Predictions of a model fitted to DFT for materials that may not exist (not simulated directly)

Within ML-r2SCAN with HSE06 band edges, a fluorine dopant on an oxygen site (F(O)) in Ge3O8Ti in No. 71 (remark: further charges may be stable) is found to have a charge-state transition level (0/+1) referenced to the VBM of 3.01 eV.
Ge vacancy in BeGeSb2 in P2221 was studied in ML-HSE06 hybrid DFT (remark: further charges may be stable), where its charge-state transition level (0/+1) referenced to the VBM equals 0.01 eV.
Within ML-r2SCAN with HSE06 band edges, a tin dopant on an indium site (Sn(In)) in AsInO4 in No. 141 (remark: further charges may be stable) is found to have a charge-state transition level (0/+1) referenced to the VBM of 3.65 eV.
S vacancy in SnS2 in P21/c was studied in ML-r2SCAN with HSE06 band edges (remark: further charges may be stable), where its charge-state transition level (0/+1) referenced to the VBM equals 0.71 eV.
An oxygen vacancy (V(O)) in AgAuO6Sr4 in No. 63 was studied in ML-HSE06 hybrid DFT (remark: further charges may be stable), where its charge-state transition level (0/+1) referenced to the VBM equals 0.92 eV.
Within ML-r2SCAN with HSE06 band edges, a chlorine dopant on an oxygen site (Cl(O)) in Al8GeO14 in No. 26 (remark: further charges may be stable) is found to have a charge-state transition level (0/+1) referenced to the VBM of 4.11 eV.
Cl on O's site in Li8MnTe2O12 in Cc was studied in ML-r2SCAN with HSE06 band edges (remark: further charges may be stable), where its charge-state transition level (0/+1) referenced to the VBM equals 2.33 eV.
An oxygen vacancy (V(O)) in BaIn2O4 in No. 62 was studied in ML-DD-RSH-CAM (remark: further charges may be stable), where its charge-state transition level (0/+1) referenced to the VBM equals 3.58 eV.
Within ML-HSE06 hybrid DFT, a nitrogen dopant on an oxygen site (N(O)) in LiNbO3 in No. 161 (remark: further charges may be stable) is found to have a charge-state transition level (0/+1) referenced to the VBM of 2.13 eV.
Within ML-DD-RSH-CAM, the nitrogen self-interstitial (N(i)) in Mg3NP in No. 127 (remark: further charges may be stable) is found to have a charge-state transition level (0/+1) referenced to the VBM of 0.85 eV.
Within ML-r2SCAN with HSE06 band edges, a manganese dopant on a magnesium site (Mn(Mg)) in F5GaMg in No. 20 (remark: further charges may be stable) is found to have a charge-state transition level (0/+1) referenced to the VBM of 3.69 eV.
Within ML-r2SCAN+rVV10 with HSE06 band edges, Al on Si's site in Cs3SiSe3 in C2/m (remark: further charges may be stable) is found to have a charge-state transition level (0/+1) referenced to the VBM of 0.53 eV.